Machine-learning estimates, not calculations

cubic TiC(100) on top of cubic CsPbBr₃(100) by estimated r2SCAN+rVV10 (remark: this method failed a lab check: work of separation) → work of separation 0.59 J/m²